Machine-learning estimates, not calculations

* monoclinic zirconium dioxide (P2_1/c), nearest-neighbor Be_Zr–Mn_Zr pair: ML-estimated hybrid DFT (HSE06) binding energy E_b (energy cost of separating the pair) for Be_Zr²⁻ + Mn_Zr⁰ ⇌ (Be_Zr-Mn_Zr)²⁻ 0.32 eV